ML estimates for known or invented materials (not first-principles results)

[ML-DFT-r2SCAN] Ba4CoN10Nb4 [Cc, no. 9], (010) surface: r2SCAN-calculated hydrogen adsorption energy ΔE_H = -0.91 eV
[ML-r²SCAN+U] CaO10V4 [P-1, no. 2]: predicted band-gap energy = 0.89 eV
[ML-r²SCAN+rVV10] AsFeIn2Te2 [I-4m2, no. 119]: average linear thermal expansion coefficient at 300 K = 6.1 ×10⁻⁶ K⁻¹
[ML-r²SCAN+rVV10 with HSE06 band edges] P-3m1 La2O2Se(0001) on Pnma GdGaO3(100) (remark: 4f levels left out): VBM of La2O2Se relative to GdGaO3 = 2.28 eV
[ML-r²SCAN+rVV10 with HSE06 band edges] monolayer WSSe (Se side down) on PtTe (remark: this method failed a lab check): n-type SBH = 1.44 eV
[ML-r²SCAN+rVV10] a-AlSiZrON (16.1 at.% Al, 12.3 at.% Si, 9 at.% Zr, 54.5 at.% O and 8.1 at.% N) (remark: a learned potential made the glass): ρ = 3.54 g/cc
[ML-DFT-r2SCAN] ZnTe(110) with a RhGa overlayer: energy per unit interface area = 1.08 J m⁻²
[an ML model of a learned potential] a-SiLaScON (21.9 at.% Si, 12.3 at.% La, 4.2 at.% Sc, 48.1 at.% O and 13.6 at.% N): ρ = 4.15 g/cc
[ML-DFT-r2SCAN] Cs3Ag4F12 [Im-3]: ħω_p = 2.25 eV
[ML-DFT-r2SCAN] NbO4Tm [I41/a, no. 88]: hole effective mass mp* = 2.59 m0
[ML-r²SCAN+U and HSE06] Cl12Cr3FMoSr [P21, no. 4]: low-frequency dielectric constant = 6.29
[ML-DFT-r2SCAN] CrH5Y [Fm-3m, no. 225]: ħω_p = 2.33 eV